In contrast, nickel scandium fluoride (Ni0.9878Sc0.0122F2.0122) [#225] has an ML-estimated a-axis length of 5.105 Å.